Surrogate-model predictions:

the thortveitite-type Y2Si2O7(110)/Pd(111) interface was studied in ML-r2SCAN+rVV10 (remark: this method failed a lab check), where its ideal work of separation (W_sep) equals 1.10 J/m².

Within ML-r2SCAN+U, CoPbO4H2 (P-3m1, trigonal) is found to have a me* of 0.53 m_e.

Within ML-r2SCAN, the lanthanum nickel aluminum sulfide La3NiAlS7 (P63, hexagonal) is found to have an isotope-pure κph at room temperature, averaged over directions (BTE, r2SCAN) of 1.73 W m⁻¹ K⁻¹.

Within ML-HSE06, the manganese tungsten selenide MnW17Se36 (P4mm, tetragonal) is found to have a predicted energy band gap of 0.08 eV.

monolayer h-BN on Fe(110) was studied in ML-r2SCAN+rVV10 with HSE06 band edges (remark: this method failed a lab check), where its n-type SBH equals 2.20 eV.

Sr10ZnCdAs2Se9 (P21, monoclinic) (300 K) was studied in ML-r2SCAN+rVV10, where its lattice thermal conductivity κ_pure of isotopically pure material equals 1.87 W m⁻¹ K⁻¹.

the Sc-Ta-Sn-Rh compound Sc4Ta2Sn6Rh9 (I-4, tetragonal) was studied in ML-r2SCAN, where its free-carrier plasma frequency equals 1.69 eV.

Within ML-r2SCAN, VAl35As18P18 (Pm) is found to have a bulk modulus B0 of 83 GPa.

NaMnC2 (P4/mmm) was studied in ML-r2SCAN, where its modulus of rigidity equals 48.3 GPa.

Within an ML model of a dielectric-dependent hybrid with spin–orbit coupling, the junction between AgTaO3 and KTaO3, pseudomorphic on GdScO3(001) (remark: this method failed a lab check) is found to have a conduction-band offset (KTaO3 minus AgTaO3) of -0.15 eV.

the Ca-Sn compound Ca2Sn (Pnma, orthorhombic) was studied in ML-GW (G0W0@HSE06), where its predicted energy band gap equals 0.64 eV.

the Pt(Tc) alloy at 700 K was studied in ML-r2SCAN, where its free energy of solute segregation to grain boundaries equals 0.02 eV.

C7H9FN2O2 (P-1) was studied in ML-HSE06, where its predicted energy band gap equals 4.42 eV.

Within ML-r2SCAN+rVV10 with HSE06 band edges, the orthorhombic perovskite-type CaTiO3(001)/Ta(110) interface is found to have an n-type SBH of -0.01 eV.

A substitutional Mg impurity at the Al site in calcium aluminum phosphide Ca3AlP3 (Pnma, orthorhombic) was studied in ML-r2SCAN with HSE06 band edges (remark: further charges may be stable), where its (0/−1) CTL above the VBM equals 0.10 eV.

RuAl(110) on SrMoO4(001) (scheelite structure) was studied in ML-r2SCAN+rVV10 with HSE06 band edges, where its n-type SBH equals 0.94 eV.